Sc₅Rh (#164) was studied in ML-r2SCAN, where its λ × ρ0 equals 27.9 ×10⁻¹⁶ Ω m². Cr₈ZrMg₄Hf₂P₆ (#136) was studied in ML-r2SCAN, where its λ × ρ0 equals 38.6 ×10⁻¹⁶ Ω m². Within ML-r2SCAN, YTe₂In₃ (#63) is found to have a λ × ρ0 of 45.9 ×10⁻¹⁶ Ω m². Within ML-r²SCAN+rVV10, In₂Sr₂BaSb₄ (#12) is found to have a λ × ρ0 of 197 ×10⁻¹⁶ Ω m². KNaRh2Sn5 (P4/nmm) was studied in ML-r2SCAN, where its λ × ρ0 equals 23.7 ×10⁻¹⁶ Ω m². CrTiO2 (P2/c) was studied in ML-r²SCAN+U, where its λ × ρ0 equals 53.8 ×10⁻¹⁶ Ω m². ZrHg3 (P-6m2) was studied in ML-r2SCAN, where its λ × ρ0 equals 14.9 ×10⁻¹⁶ Ω m². Y₅Sb₄S (#139) was studied in ML-r²SCAN+rVV10, where its λ × ρ0 equals 39.6 ×10⁻¹⁶ Ω m². Within ML-r2SCAN, Th2GaSi3 (Imm2) is found to have a λ × ρ0 of 19.1 ×10⁻¹⁶ Ω m². GaZnTa₄O₂ (#187) was studied in ML-r2SCAN, where its λ × ρ0 equals 18.1 ×10⁻¹⁶ Ω m². Within ML-r2SCAN, IrNiNb₆ (#61) is found to have a λ × ρ0 of 16.3 ×10⁻¹⁶ Ω m². Within ML-r2SCAN, Ti₄Y₃B₄C₃ (#139) is found to have a λ × ρ0 of 25.1 ×10⁻¹⁶ Ω m².